Estimated by a model fitted to DFT

Calculations on P-3m1 HfTe2(0001) on P-6m2 MoC(10-10) with estimated r2SCAN+rVV10 yield a work of separation of 0.52 J/m².

Calculations on a film of GeSe(100) on Mg2PN3(100) with estimated r2SCAN+rVV10 yield a work of separation of 0.57 J/m².

With estimated r2SCAN+rVV10, we obtain for a film of ScPt3(100) on Ni(100) a work of separation of 4.21 J/m².

With estimated r2SCAN+rVV10, we obtain for a film of Nb3Sn(100) on Zr2Si(101) a work of separation of 3.75 J/m².

With estimated r2SCAN+rVV10, we obtain for a film of V3Si(110) on Al(100) a work of separation of 4.1 J/m².

With estimated r2SCAN+rVV10, we obtain for a film of YPt2(110) on Rb2PtS2(001) (remark: this method failed a lab check: work of separation) a work of separation of 0.99 J/m².

With estimated r2SCAN+rVV10, we obtain for a film of YGa2(10-11) on Ti2AlC(0001) a work of separation of 3.31 J/m².

Calculations on a film of TiTe2(0001) on ScN(100) with estimated r2SCAN+rVV10 (remark: this method failed a lab check: work of separation) yield a work of separation of 0.65 J/m².

With estimated r2SCAN+rVV10, we obtain for the interface between Pd(111) and BaF2(111) (fluorite structure) (remark: this method failed a lab check: a work of adhesion's change between two substrates) a work of separation of 0.65 J/m².

With estimated r2SCAN+rVV10, we obtain for a film of Ru2Si(001) on Nb3Ge(100) a work of separation of 4.59 J/m².

With estimated r2SCAN+rVV10, we obtain for a film of Pd3S(001) on ZrGe2(010) a work of separation of 2.79 J/m².

With estimated r2SCAN+rVV10, we obtain for a film of In(110) on NbIr3(110) a work of separation of 3.79 J/m².